Surrogate-model predictions

According to ML-r²SCAN+rVV10, MnSb (10-10) grown on Ni3Si (100) has a work per unit area to separate the interface into two free surfaces of 2.89 J/m^2.
At the ML-r²SCAN+rVV10 level, I41/amd Mo2N(101) on P42/mnm RuO2(101) shows a work per unit area to separate the interface into two free surfaces of 4.45 J/m^2.
According to ML-r²SCAN+rVV10, CoAl(110) on Ta2Si(101) (CuAl2 structure) (remark: this method has passed no lab check, and failed one on pairs that react) has a reversible work per unit area to separate the interface into two free surfaces of 3.87 J/m^2.
At the ML-r²SCAN+rVV10 level, LiPb (10-11) grown on Nb2C (100) shows a work per unit area to separate the interface into two free surfaces of 2.5 J/m^2.